Estimates, from a fitted model

For each compound: ML-estimated average volume per atom [Å^3]; ML-estimated Debye temperature Θ_D [kelvins]
P42/m Cu4Fe0.98W0.02 is 12.01 332
K2Hg3Si2Te8 is 33.7 125
Mg2Er3EuSb5 is 28.6 223
BiLi3N6O18 is 11.94 281
Tm3LiO5 is 12.70 393
BrH6NiC3OF5 is 11.49 260
SbH12C6Se2I3 is 16.01 160
Pt16V33Y4 is 15.09 333
Zr4GaC3 is 14.90 574
Zr8Si2BiTe9Br9 is 29.9 174
ErRbTe2 is 36.2 175
CdP2H16C5Br2O9 is 10.94 273
La2Ca3B4O12 is 12.09 489
Dy2ReGe2 is 20.4 283
HgRb2P4C4 is 28.0 125
Co2InV is 13.48 381
Ni4ZnHf is 12.76 368
K4Ga3Si3IO12 is 17.74 345
RbH4C4S3N2Cl is 15.95 201
LuNdO3 is 14.19 401
FeEu3Na2Ge4O15 is 13.26 383
NiKCs2ClO5 is 20.2 208
ScLu3S6 is 22.7 278
LaB3.96Mn0.04ClO8 is 12.89 460
WGa2O4S3H8Cl2 is 15.03 231
Os3Cu15O14 is 12.09 244
ordered Rb0.5K0.5TbSe2 is 29.8 224
La2C2O7 is 12.77 401
STeO5 is 13.69 314
Co2BeF6 (No. 136) is 11.27 454
AgHfRb3Te2Se2 is 35.3 140
Na2P2WO9 is 13.01 379